Surrogate-model predictions for materials that may not exist.

[ML-DD-RSH-CAM] monoclinic LiEr3Ge2O8F2 (C2/c), vacancy on the F sublattice (remark: further charges may be stable; 4f levels left out): acceptor ionization energy (0/-1) = 7.40 eV
[ML-HSE] tetragonal AlTaO4 (I4_1md), substitutional Au on the O site (remark: further charges may be stable): acceptor ionization energy (0/-1) = 3.16 eV
[ML-r2SCAN with HSE06 band edges] Zn2OS (I-42d), N on O's site (remark: further charges may be stable): acceptor ionization energy (0/-1) = 0.99 eV
[ML-r2SCAN with HSE06 band edges] tetragonal La2Pd2O5 (P4_2/m), substitutional K on the La site (remark: further charges may be stable): acceptor ionization energy (0/-1) = 0.45 eV